a-Te57Hf18Se18S7 / ML-r2SCAN with HSE06's shift (remark: a learned potential made the glass; this method failed a lab check) / predicted E_Tauc 0.95 eV